# Approximate values from a learned model for known or invented materials (not first-principles results)

Task: estimate the ML-r2SCAN meta-GGA result for the (0001) surface of Zr3GeNi2 in P63/mmc.
Answer: E_vac − E_F 3.57 eV

Q: What does ML-r2SCAN meta-GGA give for amorphous Ti55Hf25Al20 oxide (remark: a learned potential made the glass)?
A: The low-frequency dielectric constant is 21.6.

Task: estimate the ML-BEEF-vdW, on RPBE's structures result for the (110) surface of NiIr2 in Immm.
Answer: ΔE_CO* (BEEF-vdW) -1.83 eV

Task: estimate the ML-r2SCAN on a learned potential's paths result for Br migration by the vacancy mechanism in DyMoO4Br in C2/m (charge: -1, path: the easiest).
Answer: diffusion barrier 1.06 eV